# Neural-network predictions

When GdRhIn₂ [Cmcm] is calculated with ML-r²SCAN, the interband ε2 (5 eV) is 7.69.

We ran ML-r2SCAN shifted to the HSE06 gap on lithium hexafluorostannate [P-3] and found that its refractive index at 589 nm is 1.45.

When Ca₂MgRh [P4/mmm] is calculated with ML-r²SCAN, the absorption of a small sphere in water (400 to 700 nm) is 34.2 μm²/μm³.

We ran ML-r²SCAN on Au7BiGe2 [Cmmm] and found that its states at Fermi level with spin-orbit coupling is 0.346 per eV per atom.